Estimates for ideal, clean interfaces

1. cubic LaH2(110)/β-W(110) interface: ML-predicted r²SCAN+rVV10 ideal work of separation (W_sep) 2.22 J m-2
2. bcc Mo(111)/hexagonal K3Sb(0001) interface: ML-predicted r²SCAN+rVV10 (remark: this method failed a lab check: work of separation) ideal work of separation (W_sep) 1 J m-2
3. Pm-3m YB6(111) on P63/mmc NbSe2(0001): ML-predicted r²SCAN+rVV10 ideal work of separation (W_sep) 0.91 J m-2
4. monoclinic NbAs2(001)/cubic La(111) interface: ML-predicted r²SCAN+rVV10 ideal work of separation (W_sep) 3.68 J m-2
5. ferroelectric orthorhombic ZrO2(110)/tetragonal NiSi3P4(102) interface: ML-predicted r²SCAN+rVV10 ideal work of separation (W_sep) 1.9 J m-2
6. cubic HoTl(110)/monoclinic YTaO4(001) interface: ML-predicted r²SCAN+rVV10 (remark: this method failed a lab check: work of separation) ideal work of separation (W_sep) 1.5 J m-2
7. orthorhombic BaPd(010)/skutterudite IrSb3(110) interface: ML-predicted r²SCAN+rVV10 (remark: this method failed a lab check: work of separation) ideal work of separation (W_sep) 1.64 J m-2
8. monoclinic HfTe3(001)/tetragonal Zr3Te(100) interface: ML-predicted r²SCAN+rVV10 ideal work of separation (W_sep) 2.08 J m-2
9. cubic SrMg(100)/rhombohedral Bi2Se3(0001) interface: ML-predicted r²SCAN+rVV10 (remark: this method failed a lab check: work of separation) ideal work of separation (W_sep) 2.32 J m-2
10. cubic SrTl(111)/tetragonal TiSb2(110) interface: ML-predicted r²SCAN+rVV10 ideal work of separation (W_sep) 1.72 J m-2
11. P4/mmm MnPt(110) on Pnma Co2Si(001): ML-predicted r²SCAN+rVV10 ideal work of separation (W_sep) 3.69 J m-2
12. CrB-type NiB(111)/tetragonal YSi2(101) interface: ML-predicted r²SCAN+rVV10 ideal work of separation (W_sep) 2.44 J m-2
13. tetragonal TiAl(110)/rhombohedral BaTiO3(11-20) interface: ML-predicted r²SCAN+rVV10 (remark: this method failed a lab check: work of separation) ideal work of separation (W_sep) 1.58 J m-2
14. 413 MAX phase AlTi4N3(0001)/tetragonal Ti3Ge(101) interface: ML-predicted r²SCAN+rVV10 ideal work of separation (W_sep) 4.09 J m-2
15. hexagonal Cd(10-10)/orthorhombic LaCrO3(100) interface: ML-predicted r²SCAN+rVV10 (remark: this method failed a lab check: work of separation) ideal work of separation (W_sep) 0.9 J m-2
16. Hf(0001)–TiSi-terminated Mn5Si3-structured Ti5Si3(10−11) interface: ML-predicted r²SCAN+rVV10 (remark: this method has passed no lab check, and failed one on pairs that react) separation work 3.55 J m-2